Estimated by a model fitted to DFT

crystal; theory; remark; work of separation [J/m²]
Fm-3m MnS(100) covered by R-3m Bi(01-12); ML-predicted r2SCAN+rVV10; this method failed a lab check: work of separation; 0.5
Cmcm CaTi2O4(010) on C2/m Ni3Sn4(001); ML-predicted r2SCAN+rVV10; -; 1.6
I4/mmm TiGa3(112) covered by Fm-3m Ir(110); ML-predicted r2SCAN+rVV10; -; 4.6
Pnma Co2Si(001) on R-3m LaSb5O12(10-14); ML-predicted r2SCAN+rVV10; this method failed a lab check: work of separation; 1.8
P21/c MoO2(100) on I41/amd Sn(100); ML-predicted r2SCAN+rVV10; -; 0.8
R-3c Ni3C(01-12) covered by Pm-3m YAg(111); ML-predicted r2SCAN+rVV10; -; 4
Fm-3m Ca(100) on Fm-3m LiF(100); ML-predicted r2SCAN+rVV10; this method failed a lab check: work of separation; 0.4
P63/mmc Ti2GaN(0001) covered by Im-3m Fe(100); ML-predicted r2SCAN+rVV10; -; 4.6
Cmcm ZrGe2(010) on R-3c LaAlO3(01-12); ML-predicted r2SCAN+rVV10; this method failed a lab check: work of separation; 1.6
Fd-3m TiW(100) [bcc (100)] covered by Fm-3m TaN(100); ML-predicted r2SCAN+rVV10; -; 5.6
I4/mmm ZrAl3(101) covered by I41md TaP(001); ML-predicted r2SCAN+rVV10; -; 4.3
Fm-3m ZrO2(111) covered by P-3m1 BaMg2Sb2(0001); ML-predicted r2SCAN+rVV10; -; 0.8
Fm-3m Rh(100) covered by I4/mcm Mo5Ge3(100); ML-predicted r2SCAN+rVV10; -; 3.8
Fm-3m Fe3Al(110) on C2/m Ga4GeO8(001); ML-predicted r2SCAN+rVV10; this method failed a lab check: work of separation; 2.7
Fd-3m LiGa(110) covered by Fm-3m Co(110); ML-predicted r2SCAN+rVV10; -; 3.2
Pbcn Mo2C(111) on I4/mmm SrGa4(101); ML-predicted r2SCAN+rVV10; -; 3.1
Ag(001) on Pb-ended PbTiO3(100) (tetragonal perovskite structure); ML-predicted r2SCAN+rVV10; this method failed a lab check: a work of adhesion's change between two substrates; 0.7
Fd-3m Si(100) covered by F-43m GaAs(100); ML-predicted r2SCAN+rVV10; -; 2.3
I4/mcm Mo5Si3(100) on Cmcm TiSi2(010); ML-predicted r2SCAN+rVV10; -; 4.9
Im-3m Cr(110) on Cmcm BaPd(010); ML-predicted r2SCAN+rVV10; -; 1.8
P-3m1 Nd2O3(01-11) covered by Pnma PdSi(011); ML-predicted r2SCAN+rVV10; this method failed a lab check: work of separation; 1.4
F-43m CdTe(110) covered by Pnnm OsSb2(101); ML-predicted r2SCAN+rVV10; -; 0.9
Pnma TiSi(210) covered by P4/mmm TiAl(001); ML-predicted r2SCAN+rVV10; -; 3.9
Pm-3m TmTl(110) on I4/mmm Y2BiO2(103); ML-predicted r2SCAN+rVV10; -; 1.5
Fm-3m Rb2Te(110) covered by Fm-3m Al(110); ML-predicted r2SCAN+rVV10; this method failed a lab check: work of separation; 0.4
Im-3m Mo(110) covered by P42/mnm IrO2(110); ML-predicted r2SCAN+rVV10; -; 4.4
Immm Na2PtO2(001) covered by Pm-3m LiTl(100); ML-predicted r2SCAN+rVV10; this method failed a lab check: work of separation; 1
P6/mmm BaAg5(11-21) covered by I4/mmm NbPd3(112); ML-predicted r2SCAN+rVV10; -; 2.5
Fm-3m TiN(100) covered by Pm-3m VTc(110); ML-predicted r2SCAN+rVV10; -; 2.6
Pbam Y4C5(100) covered by I4/mmm NbGa3(101); ML-predicted r2SCAN+rVV10; -; 1.8
Fm-3m PbS(100) covered by Fm-3m Ag(110); ML-predicted r2SCAN+rVV10; this method failed a lab check: work of separation; 1.1
Fm-3m HgF2(100) on P-43m Cu3VSe4(100); ML-predicted r2SCAN+rVV10; -; 0.8